# Properties predicted by machine learning for real and hypothetical materials

At the ML-r2SCAN+rVV10 with HSE06 band edges level, Fm-3m NaCl(110) on P6322 CaTa4O11(10-12) shows a band offset CBM(NaCl) − CBM(CaTa4O11) of 1.51 eV.